Output of a DFT surrogate (not calculations)

[ML-r2SCAN] hexagonal Sn9Ta4Hf17C3N8 (P6_3/mcm): interband imaginary permittivity ε″ at 1.25 eV = 27.6